Estimates, from a fitted model

Columns: ML-estimated energy of formation [eV/atom]; ML-estimated mean atomic volume [Å³ per atom]
In0.6Pd1.4: -0.55 16.1
BeTiO3: -3.19 9.2
ZnSiF6: -3.20 11.4
LiNi2O4: -1.30 9.5
CsIF4: -2.03 21
La2ScN3 (C2/c): -1.74 16.2
ScClO: -3.34 17.9
Mg3Si4 (P63/m): -0.07 19.5
GaFeNi2: -0.26 11.9
BaCF6: -2.98 13.5
Al2Ni3 (Cmc21): -0.55 11.9
Tb5Se3: -1.56 25
LaAl1.61Ni3.39: -0.54 15.5
CuO3: -0.17 11.8
Al3Li: -0.12 16.7